# Estimates from a network trained on simulations (not first-principles results)

ML-r²SCAN run on AgCaBa2 [P4mm] finished: predicted band gap = 0.00 eV
ML-r²SCAN run on Fe6La3CaSi2C6 [Cc], (130) surface finished: work function = 3.16 eV
ML-HSE06 + spin-orbit coupling run on InGaP (In fraction 0.75)/In0.4375Al0.5625As0.375P0.625 interface grown on GaP0.8125Sb0.1875(001) (remark: this method failed a lab check) finished: electron barrier from the first layer into the second = 0.08 eV
ML-r²SCAN run on Ti4CS5 [C2/m] finished: shear modulus = 61 GPa